crystal	symmetry	method	estimated band gap [eV]
Sr₂Ni₂GeP	No. 65	ML-r2SCAN	0.0
RbLiCd₃S₄	No. 8	ML-r2SCANh	2.7
YSc₃Ga₈	No. 160	ML-r2SCAN	0.0
BaSnRuO₅	No. 2	ML-r2SCAN	0.4